A fitted model's guesses for possibly hypothetical materials

orthorhombic SnBa2S3Br2 (Pnma, #62) / ML-r2SCAN / direction-averaged phonon thermal conductivity of the isotopically pure crystal at room temperature from the Boltzmann transport equation with r2SCAN: 0.8 W/m-K
glassy Hf0.19Sb0.36Te0.45 / ML-r2SCAN+rVV10 (remark: a learned potential made the glass) / mass per unit volume: 6.8 g/cc
glassy AlHfSiOxNy (Al:Hf:Si = 52:24:24, O:N = 68:32) / ML-r2SCAN+rVV10 (remark: a learned potential made the glass) / formation energy E_f: -2.6 eV/atom
monoclinic NaBiS2O8 (P2_1/m, #11) / ML-r2SCAN / compression modulus: 37 GPa